LiMoO3F in C2/m by ML-r2SCAN and r2SCAN+rVV10 → static dielectric constant ε0 8.0
Na2Co3AgO6 in P4_12_12, neutral Co vacancy (V(Co)), Co-rich conditions by ML-r²SCAN → formation enthalpy 3.30 eV
CdP2 in Pnnm, (010) surface, from the bulk band edges by ML-r²SCAN → ionization energy 4.72 eV
CsK3CdAsP in R3m, (11-20) face by an ML model of the study of adsorption in HSE06+D4 (starting from r2SCAN's structures) → HSE06+D4 adsorption energy of oxygen 0.22 eV
LuCuZnSe3 in R3m by ML-r²SCAN → electronic part of the relative permittivity at the r²SCAN level 7.66
NaOsO4 in I4_1/a, for T = 300 K by ML-r²SCAN → isotopically pure lattice thermal conductivity 1.09 W/m·K
HfMg2Cr5B7 in Cm, (001) surface by ML-r²SCAN → E_surf 1.35 J m-2
film of cubic BN(100) on hexagonal Hf(0001) by ML-r2SCAN+rVV10 (remark: this method failed a lab check) → work of separation 5.15 J m-2